* a-Ta18.4Al8.4La4.2Si1.3O67.6: ML-r²SCAN+rVV10 (remark: a learned potential made the glass) energy of formation -3.18 eV atom⁻¹
* Li3PO4(010)/Pd(111) interface: ML-r²SCAN+rVV10 (remark: this method failed a lab check) work of interfacial separation per unit area 0.74 J/m²
* cubic ordered Ba0.5Ca0.5Cr2 (space group F-43m): ML-r2SCAN plasma energy ħω_p 2.31 eV
* monoclinic Ag5AsS5(110) surface (space group C2/m): ML-r²SCAN+D4 surface energy per unit area 0.38 J/m²
* tetragonal LaRuGa5 (space group P4/mmm): ML-r2SCAN shear modulus of elasticity 54 GPa
* tetragonal Cs2ZnSnTe4 (space group I-42m), Te_Sn: ML-r²SCAN+rVV10 with HSE06 band edges (remark: further charges may be stable) trap level E_t − E_v (+1/0) 0.45 eV
* Ir(111) on CaF2(111) (fluorite structure): ML-r²SCAN+rVV10 with HSE06 band edges Schottky barrier to the conduction band 4.59 eV
* Ba6HfTa4O18 (space group R-3m), Tm on Ba's site: ML-HSE06 (remark: further charges may be stable; 4f levels left out) trap level E_t − E_v (+1/0) 4.58 eV
* monoclinic Sr3Ga2P4(100) surface (space group C2/c), from the bulk band edges: ML-HSE06 ionization potential 3.37 eV
* orthorhombic BaSrZn4S6 (space group Immm): ML-r2SCAN static relative permittivity 15.7
* a-HfO2 covered by Ta3Sb: ML-r2SCAN (remark: a learned potential made the glass) ideal work of separation with unrelaxed surfaces 1.01 J/m²
* orthorhombic GdRu2Si(112) surface (space group Cmcm): an ML model of the study of adsorption in HSE06 (starting from r²SCAN's structures) HSE06 ΔE_ads(H) -1.10 eV
* arsenic in copper at 400 K: ML-r2SCAN ΔG_seg (bulk → GB) -0.64 eV
* monoclinic Cu15PtO16 (space group Cm): ML-r²SCANh enthalpy of formation -0.72 eV atom⁻¹
* tetragonal Pb2SnTiO6(110) surface (space group P4mm): ML-r²SCAN+rVV10 surface energy per unit area 1.16 J/m²
* tetragonal ScNi4 (space group I4/m): ML-r2SCAN compression modulus 170 GPa